# Estimates from a network trained on simulations (not simulated directly)

[ML-DFT-r2SCAN] Y5Sb4 (C2/m), Y and Sb on each other's sites, charge: 0: formation energy of a pair of neighbouring anti-site defects = 4.89 eV
[ML-DFT-r2SCAN] cubic Pt7Al4MgEr3 (Fd-3m, #227), Pt_Er–Er_Pt double antisite, charge: 0: formation energy of a pair of neighbouring anti-site defects = 3.13 eV
[ML-DFT-r2SCAN] hexagonal ZnCaGe (P6_3mc, #186), Ge_Zn–Zn_Ge double antisite, charge: 0: formation energy of a pair of neighbouring anti-site defects = 1.13 eV
[ML-DFT-r2SCAN] orthorhombic TiNi (nitinol) (Pmma, #51), Ni_Ti–Ti_Ni double antisite, charge: 0: formation energy of a pair of neighbouring anti-site defects = 1.36 eV